At the ML-r2SCAN meta-GGA level, Pa2AuAl3 intermetallic (P6_3/mmc, hexagonal) shows a ΔHf of -0.5 eV atom⁻¹.

At the ML-r2SCAN meta-GGA level, CaZnOSe (R3m, rhombohedral) shows a r2SCAN high-frequency relative permittivity of 4.8.

At the ML-r²SCAN+rVV10 with HSE06 band edges level, 1L-SnS2 supported on Zn(0001) (remark: this method failed a lab check) shows a Schottky barrier height for electrons of 0.2 eV.

According to ML-r2SCAN meta-GGA, Hf3Ge2 on GaAs(001) has an interfacial energy of 0.5 J/m².

At the ML-r2SCAN meta-GGA level, a neutral Y-site vacancy (V_Y) in Ba2Y3Ag3Te3O5 (P1, triclinic) (Y-rich) shows a defect formation enthalpy ΔHf of 8.5 eV.

According to ML-r²SCAN with HSE06 band edges, Y2C in contact with GaN(0001) (remark: this method failed a lab check) has a Schottky barrier height for electrons of 0.9 eV.

At the ML-r²SCAN+rVV10 level, I4/mcm Ir3Si(001) on P6_422 TaSi2(10-10) (remark: this method failed a lab check) shows an interface separation energy of 5.5 J/m².

According to ML-r2SCAN meta-GGA, MgAl2Ge10O24 (P1, triclinic) has a modulus of elasticity in shear of 41 GPa.

At the ML-r2SCAN meta-GGA level, magnesium dissolved at low concentration in columbium (Nb) shows an E_sol relative to the pure solute element of 0.7 eV.

At the ML-r2SCAN meta-GGA level, CuTi on a-HfSiO4 (remark: a learned potential made the glass) shows a rigid work of separation of 2.3 J/m².

At the ML-DFT-LDA level, PtCr2Co2NiB3 (P2_1/c, monoclinic) shows a ΔHf of -0.3 eV atom⁻¹.

At the ML-r2SCAN meta-GGA level, Ti2HgO (R-3m) shows an electrical resistivity at 300 K of 46 μΩ-cm.

At the ML-r²SCAN with hybrid band edges level, the a-Al0.6P0.4O1.16N0.5/InAlAs2 heterojunction (remark: a learned potential made the glass; this method failed a lab check) shows a conduction band discontinuity ΔEc (positive if higher in the insulator) of 2.6 eV.

According to ML-r2SCAN meta-GGA, SrSiOx glass (Sr:Si = 58:42) (remark: a learned potential made the glass) has an energy of formation of -3.2 eV atom⁻¹.

According to ML-r2SCAN meta-GGA, the (112) surface of Ba2Pd3Al2 intermetallic (Cmcm, orthorhombic) has a surface energy σ of 0.7 J/m².

According to ML-r²SCAN+rVV10, Sr2CeNpP4 (strontium cerium neptunium phosphide) (P2/m, monoclinic) has an electron effective mass m* of 13 m0.